In place of calculations or measurements, all entries below give a machine-learned model's estimate of what the named method would yield. Some random noise has been added.

System: an interstitial Hf atom at an interface site in the CuS2/Si(001) stack (remark: an idealized interface); functional: ML-predicted r2SCAN; energy of segregation (dopant at the optimal interface site minus dopant in the semiconductor): -3.67 eV.
Checked the ML-predicted r2SCAN segregation energy (dopant energy at the best interface site minus that inside the semiconductor) for the S-on-Si substitution at the Zr5Ge3 (Mn5Si3 type)/Si(001) interface (remark: an idealized interface) and got -3.0 eV.
In the ML-predicted r2SCAN description of Sn occupying one Si site at the junction of Er5Si3 and Si(111) (remark: an idealized interface), the segregation energy (dopant energy at the best interface site minus that inside the semiconductor) is about -1.18 eV.
Property: segregation energy per atom (most stable interface position minus a position inside the semiconductor); system: the Y2C/Si(001) heterointerface hosting an interstitial Nb atom (remark: an idealized interface); ML-predicted r2SCAN value: -2.4 eV.
Result for an interface between Re and Si(001) containing Au at an interstitial site (remark: an idealized interface), ML-predicted r2SCAN level, minimum segregation energy (interface minus semiconductor interior, at the most favourable site): -3.6 eV.
As for Te substituting for Si at the interface between amorphous La2O3 and Si(001) (remark: an idealized interface; a learned potential made the glass), the interfacial segregation energy with ML-predicted r2SCAN comes out at -0.3 eV.
According to ML-predicted r2SCAN, the segregation energy (negative when the best interface site is more stable than a site inside the semiconductor) for substitutional Se on the Ge site at the Al/Ge(111) interface (remark: an idealized interface) equals about -2.6 eV.
For an interface between Er and SiGe(001) containing Bi on the Si sublattice (remark: an idealized interface), the ML-predicted r2SCAN dopant segregation energy (best interface site relative to the semiconductor interior, negative if the interface is preferred) is about -1.64 eV.
For the segregation energy per atom (most stable interface position minus a position inside the semiconductor) for In on a host lattice site at the SiGe(001) face beneath a layer of Sc5Si3 (remark: an idealized interface), the ML-predicted r2SCAN value is -1.3 eV.
Within ML-predicted r2SCAN, the interface segregation energy (referenced to the dopant inside the semiconductor, negative if the best interface site attracts it) for the C_i defect sitting between the TiAl film and the Si(111) surface (remark: an idealized interface) comes to -2.2 eV.
